Estimated by a model fitted to DFT

## hexagonal La2O3, nearest-neighbour configuration of K on the La sublattice and C on the La sublattice
surrogate HSE06 results
remark: shallow levels aren't counted
location of ε(+1/-1) above the valence band edge: 1.31 eV

## wurtzite GaN (P63mc), V_Ga vacancy paired with a Be_i interstitial
ML-estimated HSE06 results
remark: shallow levels aren't counted
ε(+1/0) referenced to the valence band edge: 0.61 eV

## crystalline InGaZnO4, with Ga and Zn ordered in rows, substitutional Ba on the Zn sublattice next to a vacancy on the O site
ML-HSE06 results
remark: shallow levels aren't counted
+2/0 thermodynamic level (from VBM): 2.6 eV

## rutile SnO2 (P42/mnm), substitutional Li on the Sn sublattice beside a Ca atom occupying a Sn site
surrogate HSE06 results
remark: shallow levels aren't counted
transition level for +1/0 relative to the VBM: 0.58 eV

## β-Si3N4, complex of Al at a site normally held by Si and Cd occupying one Si site at nearest-neighbour separation
surrogate HSE06 results
remark: shallow levels aren't counted
-1/-2 level relative to the VBM: 1.43 eV

## HfO2 (Pca21), Ca_Hf-Ti_Hf pair
surrogate HSE06 results
remark: shallow levels aren't counted
thermodynamic charge transition level (+1/0) from the valence band: 0.53 eV

## bixbyite Y2O3, Fe interstitial beside As on the O site
ML-HSE06 results
remark: shallow levels aren't counted
0/-1 level relative to the VBM: 4.17 eV

## beta-Ga2O3 (C2/m), B on Ga's site next to C on O's site
estimated HSE06 results
remark: shallow levels aren't counted
energy of the 0/-1 transition above the valence band top: 3.86 eV

## wurtzite AlN (P63mc), complex of the N interstitial and one Mn atom in place of a host Al atom at nearest-neighbour separation
ML-HSE06 results
remark: shallow levels aren't counted
ε(+1/0) referenced to the valence band edge: 1.63 eV

## 4H-SiC, P_Si-Pt_Si complex
estimated HSE06 results
remark: shallow levels aren't counted
position of the 0/-1 level above the VBM: 2.13 eV

## cubic BN, complex of Al substituting for B and Se replacing a N atom
ML-HSE06 results
remark: shallow levels aren't counted
position of the +1/-1 level above the VBM: 5.34 eV

## Si2N2O (Cmc21), Se_O substitution paired with a potassium atom at an interstitial site
surrogate HSE06 results
remark: shallow levels aren't counted
+1/-1 charge-state transition energy above the VBM: 5 eV